Predictions of a model fitted to DFT for materials that may not exist (not first-principles results):

SrMgZnSe3 (Pnma)
functional: ML-HSE06
estimated band gap Eg: 2.96 eV